Surrogate-model predictions

estimated r2SCAN+rVV10 predicts that YAlO3(010) with an Ir(001) overlayer (remark: this method failed a lab check: a work of adhesion's change between two substrates) has a work of separation (WoS) of 2.35 J m-2.
estimated r2SCAN+rVV10 predicts that the cubic TiRu(100)/cubic SrTiO3(110) interface (remark: this method failed a lab check: work of separation) has a work of interfacial separation of 2.55 J m-2.
estimated r2SCAN+rVV10 gives the monoclinic Pt5Se4(001)/rhombohedral AlF3(10-14) interface (remark: this method failed a lab check: work of separation) a work of interfacial separation of 0.46 J m-2.
estimated r2SCAN+rVV10 gives the C49 ZrSi2(001)/c-BN(110) interface (remark: this method failed a lab check: work of separation) a work of interfacial separation of 1.28 J m-2.